| crystal | space group | system | method | remark | result |
|---|---|---|---|---|---|
| Ga7La3O19SnTi | No. 62 | - | ML-DFT (r2SCAN) | - | shear modulus G 65 GPa |
| Si0.8Mg0.2O1.8 on top of Si3Ge | - | - | ML-r²SCAN with hybrid band edges | a learned potential made the glass; this method failed a lab check | electron barrier height 3.05 eV |
| Se3Sn4 | No. 166 | (0001) surface plane | ML-DFT (r2SCAN) | - | surface energy per unit area 0.13 J m-2 |
| Al2O3–crystalline Zr3ScN4 interface, with 7 interfacial O atoms per nm² | - | - | ML-DFT (r2SCAN) | a learned potential made the glass | W_sep (unrelaxed) 4.13 J m-2 |
| MgSc12Al4Pd | Immm | - | ML-DFT (r2SCAN) | - | heat of formation -0.30 eV/atom |
| FGdO4S | No. 14 | (010) surface plane, from the bulk band edges | ML-hybrid DFT (HSE06) | - | E_vac − E_VBM 9.41 eV |
| CoNi7Si8 | R-3m | - | ML-hybrid DFT (HSE06) | - | estimated energy band gap 0.00 eV |
| Ag(C6H6)(ClO4) | No. 63 | (001) surface plane | ML-DFT (r2SCAN) | - | E_vac − E_VBM 5.62 eV |
| Pt3Sn(111) bonded to VN(001) | - | - | ML-r²SCAN+rVV10 | this method failed a lab check | ideal work of separation (W_sep) 1.83 J m-2 |
| O3Sc2 | No. 12 | F substituting for O, under the most favorable growth conditions for the defect | ML-r²SCAN with HSE06 band edges | further charges may be stable | defect formation energy with EF halfway between the VBM and CBM -1.54 eV |
| C2H4AgN3S2 | No. 14 | - | ML-r²SCAN+rVV10 | - | mh* 3.24 m_e |
| AcCr3O6 | No. 63 | - | ML-r²SCAN+U | - | heat of formation -2.76 eV/atom |
| β-Al1.5In0.5O3/β-Al0.5In0.25Ga1.25O3 on β-Al1.5In0.5O3(001) | - | - | an ML model of a dielectric-dependent hybrid + SOC | this method failed a lab check | VBO (first layer − the second layer) -0.35 eV |
| amorphous As50Ta36Al14 oxynitride with 34% N | - | - | ML-DFT (r2SCAN) | a learned potential made the glass | ΔE_form -1.88 eV/atom |
| Er5Pd2Sc2Ta2 | No. 8 | (010) surface plane | ML-DFT (r2SCAN) | - | surface energy per unit area 1.33 J m-2 |
| TiCrP | Pnma | (101) surface | ML-DFT (r2SCAN) | - | work function Φ 3.78 eV |
| IrLa2Rh3 | No. 166 | - | ML-DFT (r2SCAN) | - | ωp 3.51 eV |
| Ba7CuFe8As16O44 | P1 | - | ML-hybrid DFT (HSE06) | - | ion-clamped dielectric constant 3.77 |
| InKSe2 | No. 15 | - | ML-r²SCAN+rVV10 | - | electron effective mass 0.258 m_e |
| B2Cl15Sc10 | No. 2 | (001) surface plane | ML-r²SCAN+D4 | - | surface energy per unit area 0.15 J m-2 |
| CaSiAs2 | I-42d | interstitial As | ML-r²SCAN with HSE06 band edges | further charges may be stable | (0/+) defect level above the top of the valence band 0.50 eV |
| Sc3N | P6322 | (11-20) surface | ML-DFT (r2SCAN) | - | work function Φ 3.16 eV |
| Ag2Al4MnO8 | No. 129 | (001) surface plane | ML-RPBE | - | DFT (RPBE) adsorption energy for H* 0.04 eV |
| Ba5Zr5Au2N4 | Imma | - | ML-hybrid DFT (HSE06) | - | estimated energy band gap 0.00 eV |